1. Ga16BiAs15 in P-4m2, (100) surface: ML-r2SCAN γ$_{surf}$ 0.6 J/m²
2. PrNiGe3 in Cmmm, (110) surface: ML-r2SCAN+rVV10 γ$_{surf}$ 1.4 J/m²